Predictions of a model fitted to DFT for real and hypothetical materials (not calculations)

compound; symmetry; method; solar absorptivity of the opaque material [%]
Ag-Ga-Ni compound Ag₈Ga₂Ni; Imm2; ML-DFT (r2SCAN); 23.4
titanium beryllium niobium boride Ti₃Be₂NbB₄; P4mm; ML-DFT (r2SCAN); 47.0